Estimates for ideal, clean interfaces

film of CuAu (101) [P4/mmm] on Ta₂Ni (110) [I4/mcm] by ML-estimated r²SCAN+rVV10 -> work of separation W_sep 4.16 J/m^2
film of TiRe (111) [Pm-3m] on YNbO₄ (010) [C2/c] by ML-estimated r²SCAN+rVV10 (remark: this method failed a lab check: work of separation) -> work of separation W_sep 1.59 J/m^2
film of As (0001) [R-3m] on ThO₂ (111) [Fm-3m] by ML-estimated r²SCAN+rVV10 (remark: this method failed a lab check: work of separation) -> work of separation W_sep 0.72 J/m^2
film of Ir₃Si₄ (100) [Pnma] on Cr₃C₂ (001) [Pnma] by ML-estimated r²SCAN+rVV10 -> work of separation W_sep 4.01 J/m^2
P21212 Pd7Se4(110) on Fm-3m Cu(100) by ML-estimated r²SCAN+rVV10 -> work of separation W_sep 2.62 J/m^2
film of MnGa (001) [P4/mmm] on Zr₅Si₃ (10-10) [P6₃/mcm] by ML-estimated r²SCAN+rVV10 -> work of separation W_sep 3.79 J/m^2
film of Ru (0001) [P6₃/mmc] on ZrB₂ (10-11) [P6/mmm] by ML-estimated r²SCAN+rVV10 -> work of separation W_sep 4.59 J/m^2
R-3m PtCoO2(01-12) on Fm-3m YSe(100) by ML-estimated r²SCAN+rVV10 -> work of separation W_sep 2.4 J/m^2